ML-r2SCAN predicts that rhombohedral Rh3Sc4 [R-3m] has a direction-averaged coefficient of linear thermal expansion (CLTE) at 300 K of 9.6 ppm/K.
ML-HSE06+SOC predicts that the interface of ZnCdSe (Zn content 6.25%) with Ge, (001) orientation, at the in-plane lattice constant of Ge (remark: this method failed a lab check) has a valence band offset of Zn0.0625Cd0.9375Se with respect to Ge of -1.14 eV.
ML-r2SCAN+U gives monoclinic CuTe7V2Zn [Cc] an incompressibility of 25.9 GPa.
ML-r2SCAN+rVV10 with HSE06 band edges predicts that monolayer GeSe on Os(10-10) (remark: this method failed a lab check) has an Ec − EF at the interface of 0.76 eV.
ML-r2SCAN predicts that melt-quenched amorphous Ta–B–Si–O (17 at.% Ta, 9.6 at.% B, 5.5 at.% Si and 67.9 at.% O) (remark: a learned potential made the glass) has a DC dielectric constant of 10.4.
ML-r2SCAN gives rhombohedral Al6NiO12Ti [R3c] (temperature: 300) an isotropic average of the lattice thermal conductivity tensor at 300 K without isotopic disorder (phonon Boltzmann equation, r2SCAN meta-GGA) of 15.5 W/m-K.
ML-r2SCAN gives rhombohedral Al2B6Ge2O [R-3m] an estimated bandgap energy of 0.86 eV.
ML-r2SCAN predicts that a (001) slab of orthorhombic GeN2Sc3 [Amm2] has an E_surf of 1.48 J/m^2.
ML-r2SCAN gives BaGaO(BO3) [Pca21] a mh* of 12.5 m0.
ML-r2SCAN gives an AuSi3 electrode on a-Al2O3 (remark: a learned potential made the glass) a rigid work of separation of 1.68 J/m^2.
ML-r2SCAN gives hexagonal BiGa2N3 [P61] an estimated bandgap energy of 1.57 eV.
ML-r2SCAN+rVV10 with HSE06 band edges gives Ca(100)/AlN(0001)B, coincidence cell 3 (remark: this method failed a lab check) an Ec − EF at the interface of 1.94 eV.
an ML model of a learned potential predicts that amorphous Mg65Ta22Ti9As4 oxide has a mass density of 4.78 g/cm3.
ML-HSE06 gives trigonal rubidium scandium double tungstate [P-3m1] an estimated bandgap energy of 5.88 eV.
ML-r2SCAN+U predicts that monoclinic BO2Se9TlTmV3 [P21/c] has an incompressibility of 22.6 GPa.
ML-HSE06+SOC gives the interface of In0.625Al0.1875Ga0.1875P with Zn0.5625Mg0.4375S0.625Te0.375, (001) orientation, at the in-plane lattice constant of GaAs (remark: this method failed a lab check) a valence band offset of In0.625Al0.1875Ga0.1875P with respect to Zn0.5625Mg0.4375S0.625Te0.375 of 0.01 eV.
ML-r2SCAN and r2SCAN+rVV10 gives cubic AsRb3Se3 [P213] a total (electronic + ionic) dielectric constant of 7.0.
ML-r2SCAN+rVV10 with HSE06 band edges predicts that the Hf-terminated SrHfO3(010) (orthorhombic perovskite structure)–Pb(111) interface has an Ec − EF at the interface of 2.46 eV.
ML-r2SCAN+U+rVV10 gives a (103) slab of monoclinic Au10Cs2Mn2O15P2 [P2] a valence band maximum below the vacuum level of 5.07 eV.
ML-r2SCAN gives the (211) surface of Sc2Si [I4/mcm] a workfunction of 3.66 eV.
ML-r2SCAN gives trigonal AlLaO6W [P-31c] a rigidity modulus of 60 GPa.
ML-r2SCAN gives rhombohedral scandium(III) hydroxide [R-3] a mh* of 4.2 m0.
ML-r2SCAN+rVV10 predicts that Cs2CeY2S6 [C2/m] has a mh* of 1.71 m0.
ML-r2SCAN+rVV10 with HSE06 band edges gives a Ba3P2O8(0001)/TeO2(100) stack a valence band offset of Ba3P2O8 with respect to TeO2 of 0.18 eV.